# Neural-network predictions (not simulated directly)

| crystal | space group | theory | localised surface plasmon Q factor (−ε1/ε2) for 633 nm light |
|---|---|---|---|
| La2ScPt3Al4 | P-4m2 | ML-r2SCAN meta-GGA | 0.3 |
| SrNiCoSn2 | P4/nmm, no. 129 | ML-r2SCAN meta-GGA | 0.4 |
| Ca2MgIr3Si4 | P-4m2 | ML-r2SCAN meta-GGA | 0.9 |
| TiTa2W3 | P4/mmm, no. 123 | ML-r2SCAN meta-GGA | 0.1 |
| La4HgGa12 | Im-3m, no. 229 | ML-r2SCAN meta-GGA | 0.5 |
| Ta5Nb3 | P4/mmm, no. 123 | ML-r2SCAN meta-GGA | 0.4 |
| CaRu11Ga | C2/m, no. 12 | ML-r2SCAN meta-GGA | 0.2 |
| Mg2HfTi | R3m | ML-r2SCAN meta-GGA | 0.4 |
| Pd2Pt2Cu5Au11 | P4/mmm, no. 123 | ML-r2SCAN meta-GGA | 0.6 |
| TaMnAl2 | P4mm, no. 99 | ML-r2SCAN meta-GGA | 0.0 |
| Sc11Sb5Te3Se2 | Cmme, no. 67 | ML-r²SCAN+rVV10 | 0.0 |
| Zr2Mo2Rh | I4/mmm, no. 139 | ML-r2SCAN meta-GGA | 0.1 |
| Ti6Nb3Te6Ir5Pt | P-31m | ML-r2SCAN meta-GGA | 0.0 |
| Mo6MnPd | Amm2 | ML-r2SCAN meta-GGA | 0.1 |
| SrSc4Y3S8 | R-3m, no. 166 | ML-r²SCAN+rVV10 | 2.4 |
| Sr4Ba3Ga | Pmm2, no. 25 | ML-r2SCAN meta-GGA | 0.6 |
| Co24Ni5 | P-3m1 | ML-r2SCAN meta-GGA | 0.4 |
| Cu6Si | I4/mmm, no. 139 | ML-r2SCAN meta-GGA | 1.5 |
| Ba3Mn2Ni3Ag4 | Cc, no. 9 | ML-r2SCAN meta-GGA | 0.2 |
| YbCe4Eu3Si8O28 | P1, no. 1 | ML-r²SCAN+U | 0.0 |
| La3Ge4Rh3SF4 | P2_13, no. 198 | ML-r2SCAN meta-GGA | 0.0 |
| PCdAl5 | P4/mmm, no. 123 | ML-r2SCAN meta-GGA | 0.7 |
| BaPd2As | P6_3/mmc, no. 194 | ML-r2SCAN meta-GGA | 0.1 |
| Ru5GaAl4 | P4/mmm | ML-r2SCAN meta-GGA | 1.2 |
| Th7ScTi3Co12Pt3 | P4/mmm, no. 123 | ML-r2SCAN meta-GGA | 0.0 |
| YNiRh2B | P4/mmm, no. 123 | ML-r2SCAN meta-GGA | 0.0 |
| SrYZnGa | I41/acd | ML-r2SCAN meta-GGA | 0.1 |
| LaNi2Mg | R-3m, no. 166 | ML-r2SCAN meta-GGA | 0.2 |
| LiNi5S8 | F-43m, no. 216 | ML-r2SCAN meta-GGA | 0.1 |
| CaPd3Ga2 | Cmmm, no. 65 | ML-r2SCAN meta-GGA | 0.7 |
| U2Fe2Cu | P4/mbm, no. 127 | ML-r2SCAN meta-GGA | 0.1 |
| Ta6ScGa | Pm-3, no. 200 | ML-r2SCAN meta-GGA | 0.2 |